Estimates, from a fitted model

Each compound, then its ML-estimated polycrystalline bulk modulus [GPa]
BaFeCoAs2 is 66
Co3C3N is 210
Mg3Hg2C0.16N0.84 is 71
Pb3CuNb2O9 [Pm-3m, No. 221] is 100
V7In is 160
YF2 is 80
Cd1.363Te0.087In1.1Sn0.45O4 is 160
Zr0.71Cr2.29 is 160
RbInTe2 is 17
Mg0.02Fe0.98O is 150
ZrTeS is 35
ZrFe3B2 [R-3, No. 148] is 210
CaCoO2 is 110
MgH2SeO5 is 48
Zn8Os5 [I-43m, No. 217] is 190
Cs2SeBr6 is 14
K2SBr6 is 16
SbS2 is 29
CaEu3SeO5F7 is 90
YbFe2 [P63/mmc, No. 194] is 100
Cd0.86Mg0.14O is 140
RuS1.8O0.1 is 190
DyB8Cr4 is 230
Mn0.04Pt0.96 is 280